{"compound": "VWCo₆", "space_group": "P6̄m2", "method": "ML-r²SCAN", "maximum Drude plasma frequency [eV]": 3.0}
{"compound": "Sr2Ni4V3Si", "space_group": "P-4m2", "method": "ML-r²SCAN", "maximum Drude plasma frequency [eV]": 2.8}
{"compound": "CuGeS4", "space_group": "C2/m", "method": "ML-r2SCAN+rVV10", "maximum Drude plasma frequency [eV]": 3.5}
{"compound": "Zn16Ni8PtAu3", "space_group": "P6/mmm", "method": "ML-r²SCAN", "maximum Drude plasma frequency [eV]": 5.6}
{"compound": "Y₆ThUPd₆Se₁₆", "space_group": "Pmmm", "method": "ML-r²SCAN", "maximum Drude plasma frequency [eV]": 2.5}
{"compound": "Sc2RhPdYb4", "space_group": "Amm2", "method": "ML-r²SCAN", "maximum Drude plasma frequency [eV]": 2.1}
{"compound": "FeAgPt2", "space_group": "Amm2", "method": "ML-r²SCAN", "maximum Drude plasma frequency [eV]": 6.4}
{"compound": "La₂Ni₂Sn", "space_group": "Fdd2", "method": "ML-r²SCAN", "maximum Drude plasma frequency [eV]": 1.5}
{"compound": "Al₈Zn₄CrCo₂Ni₆", "space_group": "P2/m", "method": "ML-r²SCAN", "maximum Drude plasma frequency [eV]": 4.0}
{"compound": "LaSn2Sb", "space_group": "P4/mmm", "method": "ML-r2SCAN+rVV10", "maximum Drude plasma frequency [eV]": 7.2}
{"compound": "La₆NiAg", "space_group": "I4/mmm", "method": "ML-r²SCAN", "maximum Drude plasma frequency [eV]": 3.2}
{"compound": "FeNi₂BiTeRh₃", "space_group": "Imm2", "method": "ML-r²SCAN", "maximum Drude plasma frequency [eV]": 3.1}
{"compound": "Sr₅LaPd₄", "space_group": "C2/m", "method": "ML-r²SCAN", "maximum Drude plasma frequency [eV]": 2.7}
{"compound": "Sr₂Pd₂Au₁₅", "space_group": "R3̄m", "method": "ML-r²SCAN", "maximum Drude plasma frequency [eV]": 5.5}
{"compound": "BaSn₆P₂", "space_group": "C2/m", "method": "ML-r2SCAN+rVV10", "maximum Drude plasma frequency [eV]": 2.7}
{"compound": "Ru5Ga", "space_group": "Cmmm", "method": "ML-r²SCAN", "maximum Drude plasma frequency [eV]": 5.3}
{"compound": "La₂Ag₇Sn₃", "space_group": "P2/m", "method": "ML-r²SCAN", "maximum Drude plasma frequency [eV]": 4.1}
{"compound": "Mn₂NiRh₉", "space_group": "P4/mmm", "method": "ML-r²SCAN", "maximum Drude plasma frequency [eV]": 4.7}
{"compound": "Ca₃Ge₂N₂", "space_group": "P2₁/m", "method": "ML-r²SCAN", "maximum Drude plasma frequency [eV]": 4.2}
{"compound": "Zr₆Ga₃Sc₂N", "space_group": "C2/m", "method": "ML-r²SCAN", "maximum Drude plasma frequency [eV]": 2.5}
{"compound": "ZrGa₂Al", "space_group": "I4̄m2", "method": "ML-r²SCAN", "maximum Drude plasma frequency [eV]": 5.2}
{"compound": "Ta₄GeAs₃", "space_group": "P6₃/mmc", "method": "ML-r²SCAN", "maximum Drude plasma frequency [eV]": 3.3}
{"compound": "Ga₅FeSi₆", "space_group": "Immm", "method": "ML-r²SCAN", "maximum Drude plasma frequency [eV]": 3.6}
{"compound": "Hf₂MnFeGe₂C", "space_group": "Cm", "method": "ML-r²SCAN", "maximum Drude plasma frequency [eV]": 2.4}
{"compound": "YRuIrGa2", "space_group": "I-4m2", "method": "ML-r²SCAN", "maximum Drude plasma frequency [eV]": 2.7}
{"compound": "Sc₄IrSn", "space_group": "Pnma", "method": "ML-r²SCAN", "maximum Drude plasma frequency [eV]": 2.3}
{"compound": "Nd2GaSn2", "space_group": "C2/m", "method": "ML-r²SCAN", "maximum Drude plasma frequency [eV]": 2.1}
{"compound": "BaSr₃Zn", "space_group": "C2/m", "method": "ML-r²SCAN", "maximum Drude plasma frequency [eV]": 1.8}
{"compound": "YHf3Sn2", "space_group": "C2/m", "method": "ML-r²SCAN", "maximum Drude plasma frequency [eV]": 2.8}
{"compound": "Ti₂N₂Ni", "space_group": "P4/mbm", "method": "ML-r²SCAN", "maximum Drude plasma frequency [eV]": 3.6}
{"compound": "NbVCoPt", "space_group": "I4₁md", "method": "ML-r²SCAN", "maximum Drude plasma frequency [eV]": 3.7}
{"compound": "CoNiZn₂", "space_group": "P4/mmm", "method": "ML-r²SCAN", "maximum Drude plasma frequency [eV]": 5.0}